Estimates for ideal, clean interfaces

According to ML-r2SCAN+rVV10, P6<sub>3</sub>/mmc C(0001) with a P6/mmm TaB<sub>2</sub>(10-11) overlayer has an ideal work of separation of 0.37 J/m².

According to ML-r2SCAN+rVV10, the interface between Al<sub>3</sub>Sc(111) and TaN(110) (rock salt structure) (remark: this method has passed no lab check, and failed one on pairs that react) has an ideal work of separation of 3.29 J/m².

At the ML-r2SCAN+rVV10 level, Pm-3m TiIr<sub>3</sub>(100) with a Pm-3m HoMg(110) overlayer shows an ideal work of separation of 4.33 J/m².

At the ML-r2SCAN+rVV10 level, the interface between TiAl(101) and SrF<sub>2</sub>(111) (fluorite type) (remark: this method failed a lab check: a work of adhesion's change between two substrates) shows an ideal work of separation of 0.49 J/m².

According to ML-r2SCAN+rVV10, P-3m1 SrMg<sub>2</sub>N<sub>2</sub>(10-11) with a P6/mmm YbSi<sub>2</sub>(11-21) overlayer (remark: this method failed a lab check: work of separation) has an ideal work of separation of 0.99 J/m².

According to ML-r2SCAN+rVV10, Fm-3m Au(111) on Fddd RuGa2(010) (remark: this method failed a lab check: work of separation) has an ideal work of separation of 2.69 J/m².

At the ML-r2SCAN+rVV10 level, P2<sub>1</sub>3 RuSi(100) with a P6<sub>3</sub>/mmc Co(10-10) overlayer (remark: this method failed a lab check: work of separation) shows an ideal work of separation of 3.58 J/m².

At the ML-r2SCAN+rVV10 level, Pnma TlAgTe(001) with a P4<sub>2</sub>/mnm SnO<sub>2</sub>(101) overlayer shows an ideal work of separation of 1.02 J/m².

At the ML-r2SCAN+rVV10 level, R-3m Bi<sub>3</sub>Se<sub>4</sub>(0001) with a C2/m Pt<sub>3</sub>Si(10-1) overlayer shows an ideal work of separation of 1.04 J/m².

According to ML-r2SCAN+rVV10, Co(0001) on Sc-ended ScB2(0001) (aluminium diboride structure) (remark: this method has passed no lab check, and failed one on pairs that react) has an ideal work of separation of 4.04 J/m².

According to ML-r2SCAN+rVV10, P3<sub>1</sub>21 GeO<sub>2</sub>(10-10) with a Fm-3m Al(111) overlayer (remark: this method failed a lab check: work of separation) has an ideal work of separation of 2.57 J/m².

At the ML-r2SCAN+rVV10 level, Cmcm SnSe(111) on Fm-3m SrO(100) shows an ideal work of separation of 0.67 J/m².

According to ML-r2SCAN+rVV10, Pm-3m BaSnO<sub>3</sub>(110) with an I-42d ZnGeAs<sub>2</sub>(101) overlayer has an ideal work of separation of 0.9 J/m².

At the ML-r2SCAN+rVV10 level, I4/mcm Nb<sub>5</sub>Si<sub>3</sub>(110) with a Pm-3m YAg(111) overlayer shows an ideal work of separation of 2.78 J/m².

According to ML-r2SCAN+rVV10, P63/mmc Ti3Al(10-10) on P6322 Ni3N(10-11) has an ideal work of separation of 5.15 J/m².

According to ML-r2SCAN+rVV10, P6<sub>3</sub>mc CdBr<sub>2</sub>(0001) [4H polytype] with a Pmmn Cu<sub>3</sub>Sn(001) overlayer (remark: this method failed a lab check: work of separation) has an ideal work of separation of 0.25 J/m².

According to ML-r2SCAN+rVV10, P2/c YTaO<sub>4</sub>(010) with a Fdd2 Au<sub>2</sub>O<sub>3</sub>(010) overlayer has an ideal work of separation of 1.45 J/m².

At the ML-r2SCAN+rVV10 level, R-3m KPrS<sub>2</sub>(0001) with an I4/mmm WSi<sub>2</sub>(001) overlayer (remark: this method failed a lab check: work of separation) shows an ideal work of separation of 0.28 J/m².

According to ML-r2SCAN+rVV10, I4/mmm Ba<sub>2</sub>SnO<sub>4</sub>(001) with a P6<sub>3</sub>/mcm Zr<sub>5</sub>Si<sub>3</sub>(10-10) overlayer (remark: this method failed a lab check: work of separation) has an ideal work of separation of 1.78 J/m².

At the ML-r2SCAN+rVV10 level, the interface between Al<sub>3</sub>Sc(111) and Ta<sub>2</sub>Si(101) (CuAl2 type) (remark: this method has passed no lab check, and failed one on pairs that react) shows an ideal work of separation of 3.16 J/m².

At the ML-r2SCAN+rVV10 level, the interface between Nb(110) and RuO<sub>2</sub>(101) (rutile type) (remark: this method has passed no lab check, and failed one on pairs that react) shows an ideal work of separation of 4.75 J/m².

At the ML-r2SCAN+rVV10 level, P4<sub>1</sub>2<sub>1</sub>2 SiO<sub>2</sub>(100) with a P4/mbm RbAlF<sub>4</sub>(001) overlayer shows an ideal work of separation of 0.4 J/m².

At the ML-r2SCAN+rVV10 level, Immm RbO(001) with a Pm-3m TbHg(110) overlayer (remark: this method failed a lab check: work of separation) shows an ideal work of separation of 0.4 J/m².

At the ML-r2SCAN+rVV10 level, Pm-3m FeNi3(100) on P6/mmm YCo5(0001) shows an ideal work of separation of 4.3 J/m².

According to ML-r2SCAN+rVV10, I4/mcm V<sub>5</sub>Si<sub>3</sub>(110) with a Fm-3m ZrN(100) overlayer has an ideal work of separation of 3.68 J/m².

At the ML-r2SCAN+rVV10 level, Fm-3m ScSe(100) on I41/a BaMoO4(001) (remark: this method failed a lab check: work of separation) shows an ideal work of separation of 1.22 J/m².

According to ML-r2SCAN+rVV10, Pnma Ru<sub>2</sub>Si(100) with an I4/mcm Cr<sub>5</sub>B<sub>3</sub>(112) overlayer has an ideal work of separation of 5.63 J/m².

According to ML-r2SCAN+rVV10, Fm-3m K<sub>2</sub>O(111) with a Fd-3m LaRu<sub>2</sub>(111) overlayer (remark: this method failed a lab check: work of separation) has an ideal work of separation of 1.11 J/m².

At the ML-r2SCAN+rVV10 level, Pm-3n Mo3Ga(110) on P63/m Ti3Se4(10-10) shows an ideal work of separation of 2.75 J/m².

According to ML-r2SCAN+rVV10, Fm-3m YP(100) with a P6<sub>3</sub>/mmc PtSb(10-11) overlayer has an ideal work of separation of 1.74 J/m².

At the ML-r2SCAN+rVV10 level, Cmcm TaB(010) on P-3m1 Ta2C(0001) shows an ideal work of separation of 6.25 J/m².

At the ML-r2SCAN+rVV10 level, Pm-3m LaSn<sub>3</sub>(111) with a Pm-3m ErMg(111) overlayer shows an ideal work of separation of 2 J/m².